Calculated results with some random noise added

crystal; space group; case; functional; result
AlN; -; C on the N site next to B on the Al site; approximate hybrid DFT (HSE06); E_CBM - E(2+/0) 4.73 eV
polar orthorhombic HfO2; Pca2_1, No. 29; N on the O site next to Al on the Hf site; approximate hybrid DFT (HSE06); E_CBM - E(+/-) 3.77 eV
alpha-quartz SiO2; -; Mg on the Si site next to Al on the Si site; approximate hybrid DFT (HSE06); E_CBM - E(-/2-) 4.42 eV
β-Ga2O3; -; Zr on the Ga site next to Li on the Ga site; approximate hybrid DFT (HSE06); donor ionization energy (+/0) 3.48 eV
AlAs; -; H in an interstitial position next to O on the As site; approximate hybrid DFT (HSE06); E_CBM - E(2+/0) 2.15 eV
α-Al2O3; R-3c; Ge on Al's site next to Ti on Al's site; approximate hybrid DFT (HSE06); E_CBM - E(2+/+) 4.48 eV